Rough figures, taken from calculations and perturbed at random

{"formula": "h-BN", "sg": "P63/mmc", "case": "O on N's site next to a vacancy of N", "xc": "approximate HSE06", "remark": "O_N–v_N(+1) has rearranged away from the named sites; O_N–v_N can rearrange into a lower defect", "binding energy (E_F at the CBM, > 0 is attractive) [eV]": -2.24}
{"formula": "InGaZnO4", "sg": "P2/m", "case": "pair made of an O interstitial and an Al dopant on a Ga site, ordered arrangement of the alloy atoms", "xc": "approximate HSE06", "binding energy ((Al_{Ga}–O_{i})′′ formed from Al_{Ga}× + O_{i}′′, > 0 is attractive) [eV]": -0.06}
{"formula": "MoS2", "sg": "P63/mmc", "case": "Ar migration by the interstitial mechanism, bulk 2H, charge 0", "xc": "approximate r2SCAN", "remark": "r2SCAN's barrier changed by -0.35 eV from the smaller supercell to the larger, so it may not be converged in the cell's size", "barrier to migration along the (0 0 1) plane [eV]": 2.01}
{"formula": "GaAs", "case": "pair made of the H interstitial and a Si dopant on a Ga site", "xc": "approximate HSE06", "binding energy ((Si_{Ga}–H_{i})× formed from Si_{Ga}• + H_{i}′, > 0 is attractive) [eV]": 1.61}
{"formula": "MgO", "case": "pair made of a Na dopant on a Mg site and a B dopant on a Mg site", "xc": "approximate HSE06", "remark": "some electrons of B_Mg(-2) may be the host's own", "binding energy (E_F at the CBM, > 0 is attractive) [eV]": -0.13}
{"formula": "beta-Si3N4", "case": "pair made of the H interstitial and a P dopant on a Si site", "xc": "approximate HSE06", "binding energy ((P_{Si}–H_{i})× formed from P_{Si}• + H_{i}′, > 0 is attractive) [eV]": 1.18}
{"formula": "monoclinic HfO2", "case": "pair made of the H interstitial and a vacant O site", "xc": "approximate HSE06", "binding energy ((Va_{O}–H_{i})′ formed from Va_{O}× + H_{i}′, > 0 is attractive) [eV]": 0.59}
{"formula": "zinc-blende ZnS", "case": "Hf interstitial migration, doubly positive", "xc": "approximate r2SCAN", "E_m (3D) [eV]": 0.77}
{"formula": "HfZrO4", "sg": "Pc", "case": "F on O's site next to interstitial O, an ordered alloy", "xc": "approximate HSE06", "remark": "the host may rearrange around F_O–O_i(+1); F_O–O_i(-1) has rearranged away from the named sites", "transition level ε(+/−) measured from the VBM [eV]": 2.45}
{"formula": "diamond (C)", "case": "pair made of a C interstitial and a substitutional P impurity", "xc": "approximate HSE06", "remark": "P_C–C_i(0) is lower with its parts further apart", "binding energy (neutral defects, > 0 is attractive) [eV]": 3.95}
{"formula": "tetragonal SrTiO3", "case": "S interstitial migration, doubly positive", "xc": "approximate r2SCAN", "E_m (3D) [eV]": 0.96}
{"formula": "bixbyite In2O3", "sg": "Ia-3", "case": "C on O's site next to Sn on In's site", "xc": "approximate HSE06", "binding energy ((C_{O}–Sn_{In})•• formed from C_{O}•• + Sn_{In}• + e⁻, > 0 is attractive) [eV]": 0.11}